Neural-network predictions for known or invented materials (not first-principles results).

We ran ML-BEEF-vdW, on RPBE's structures on a (201) slab of LaMg4Ag2 (space group P42/mnm, #136) and found that its E_ads of CO (BEEF-vdW) is -1.14 eV. When the (0001) surface of Zn6Ag3Au6S4O2 (space group R-3m) is calculated with ML-RPBE, the E_ads of CO (RPBE) is -0.21 eV. We ran ML-r²SCAN on a (110) slab of CuIr4Ag (space group Cmmm, #65) and found that its r2SCAN-calculated hydrogen adsorption energy ΔE_H is -0.57 eV. We ran ML-BEEF-vdW, on RPBE's structures on a (100) slab of PbSc2Se4 (space group Pnma, #62) and found that its BEEF-vdW oxygen adsorption energy E_ads is 0.96 eV. We ran ML-r²SCAN on a (100) slab of La2NiSn4 (space group Amm2, #38) and found that its r2SCAN-calculated hydrogen adsorption energy ΔE_H is -0.36 eV. When a (31-1) slab of BaHgTe (space group C2/m, #12) is calculated with an ML model of the study of adsorption in HSE06+D4 (starting from r²SCAN's structures), the adsorption energy ΔE_O calculated with HSE06+D4 is 1.03 eV. When a (311) slab of YHfSi2 (space group Fm-3m, #225) is calculated with ML-r²SCAN, the r2SCAN-calculated carbon adsorption energy ΔE_C is 2.00 eV. We ran ML-r²SCAN on the (111) surface of IrGa (space group Pm-3m) and found that its r2SCAN-calculated nitrogen adsorption energy ΔE_N is 0.64 eV. When a (110) slab of Zr6Ni16Sn7 (space group Fm-3m, #225) is calculated with ML-r²SCAN, the ΔE_NH3* (r2SCAN) is -1.34 eV. When a (0001) slab of BaCoV2O8 (space group P-3, #147) is calculated with ML-RPBE, the DFT (RPBE) adsorption energy for H* is -1.31 eV. When the (20-1) surface of ScSbS4 (space group P21/c) is calculated with an ML model of the study of adsorption in HSE06 (starting from r²SCAN's structures), the hydrogen adsorption energy calculated with the HSE06 hybrid functional is -0.03 eV. When a (11-20) slab of AgGeTe (space group P63mc, #186) is calculated with an ML model of the study of adsorption in HSE06+D4 (starting from r²SCAN's structures), the adsorption energy ΔE_O calculated with HSE06+D4 is 1.00 eV. When a (11-20) slab of BiYS3 (space group R3c, #161) is calculated with ML-RPBE, the DFT (RPBE) adsorption energy for H* is 0.38 eV. When the (001) surface of Li2Rh2C (space group P4/mmm) is calculated with an ML model of the study of adsorption in HSE06 (starting from r²SCAN's structures), the oxygen adsorption energy calculated with the HSE06 hybrid functional is 0.06 eV. We ran ML-RPBE on the (11-20) surface of Zn2ScSbO6 (space group R3) and found that its DFT (RPBE) adsorption energy for Cl* is -0.22 eV. We ran an ML model of the study of adsorption in HSE06 (starting from r²SCAN's structures) on a (001) slab of Hf2Au (space group I4/mmm, #139) and found that its adsorption energy E_ads of OH calculated with the HSE06 hybrid functional is -1.53 eV. When the (10-11) surface of Ho5YN4 (space group P-3m1) is calculated with ML-r²SCAN, the ΔE_OH* (r2SCAN) is -3.15 eV. We ran an ML model of the study of adsorption in HSE06 (starting from r²SCAN's structures) on a (2-1-11) slab of Y5ZrCo2Cu2 (space group P-3, #147) and found that its oxygen adsorption energy calculated with the HSE06 hybrid functional is -3.14 eV. We ran an ML model of the study of adsorption in HSE06 (starting from r²SCAN's structures) on the (10-1) surface of CaLa2Pd4Ga2 (space group C2/m) and found that its adsorption energy E_ads of CH3 calculated with the HSE06 hybrid functional is 0.38 eV. We ran an ML model of the study of adsorption in HSE06 (starting from r²SCAN's structures) on a (0001) slab of Pd2Ni (space group P-3m1, #164) and found that its hydrogen adsorption energy calculated with the HSE06 hybrid functional is -0.45 eV. We ran an ML model of the study of adsorption in HSE06+D4 (starting from r²SCAN's structures) on a (121) slab of Be2AlInGe2O9 (space group Pnma, #62) and found that its adsorption energy ΔE_H calculated with HSE06+D4 is -0.65 eV. We ran an ML model of the study of adsorption in HSE06 (starting from r²SCAN's structures) on a (001) slab of LaTeBO6 (space group P21, #4) and found that its adsorption energy E_ads of OH calculated with the HSE06 hybrid functional is 1.92 eV. When a (110) slab of Sc2TiSi3 (space group Cmcm, #63) is calculated with an ML model of the study of adsorption in HSE06+D4 (starting from r²SCAN's structures), the adsorption energy ΔE_S calculated with HSE06+D4 is -2.56 eV. When the (210) surface of Rh3VS4 (space group P-43m) is calculated with ML-RPBE, the DFT (RPBE) adsorption energy for N* is 0.83 eV. When a (112) slab of Ca2Pt4GaSi3 (space group P-4m2, #115) is calculated with ML-RPBE, the DFT (RPBE) adsorption energy for H* is -0.23 eV. We ran ML-RPBE on a (110) slab of Zr5In2B4C3 (space group Pmm2, #25) and found that its DFT (RPBE) adsorption energy for O* is -1.83 eV. We ran ML-r²SCAN on a (110) slab of Zr3Pd2 (space group Pbam, #55) and found that its r2SCAN-calculated nitrogen adsorption energy ΔE_N is -3.25 eV. We ran ML-r²SCAN on the (100) surface of Hf5Y5Ga6 (space group Amm2) and found that its r2SCAN-calculated hydrogen adsorption energy ΔE_H is -1.32 eV. When a (130) slab of Mg2ZnO3 (space group Immm, #71) is calculated with an ML model of the study of adsorption in HSE06 (starting from r²SCAN's structures), the adsorption energy E_ads of H2O calculated with the HSE06 hybrid functional is -0.54 eV. When a (0001) slab of Hf4InC2P (space group P-6m2, #187) is calculated with an ML model of the study of adsorption in HSE06 (starting from r²SCAN's structures), the sulfur adsorption energy calculated with the HSE06 hybrid functional is -3.77 eV. When the (010) surface of BaZn5 (space group Cmcm) is calculated with ML-RPBE, the DFT (RPBE) adsorption energy for H* is -0.07 eV. We ran ML-RPBE on the (110) surface of La5Mg24 (space group I-43m) and found that its DFT (RPBE) adsorption energy for Cl* is -2.45 eV.